# A fitted model's guesses for possibly hypothetical materials

When WMo$_{2}$Te$_{6}$ (tungsten molybdenum telluride) (space group P3m1, No. 156) (temperature: 300) is calculated with ML-r2SCAN+rVV10, the isotopically pure average lattice thermal conductivity at room temperature (r2SCAN, BTE) is 17.7 W m-1 K-1.